These calculated values have been blurred a little, so none is exact

approximate HSE06 gives N substituting for O next to N in place of one O atom in m-ZrO2 a +2/+1 level, VBM-referenced of 2.44 eV. approximate HSE06 gives C at an O site next to C in place of one O atom in HfO2 (Pca21) (remark: a level of C_O–C_O may be missing) a -1/-2 ionization level above the VBM of 4.23 eV.